Estimates, from a fitted model

Columns: ML-estimated refractive index; ML-estimated band gap [eV]
ordered GaAs1.5P0.5 is 3.79 0.9
Cl3HgRb is 1.75 3.4
LiTiGaW2O10 is 2.26 3.4
YbNb0.3Bi1.7ClO4 is 2.21 2.6
CClNaO is 1.50 4.7
Se3Tl2 is 3.66 1.1
P213 Rb2Cd1.97Ca0.03S3O12 is 1.59 5.2
Ca2BaP2(H2O5)2 is 1.65 7.1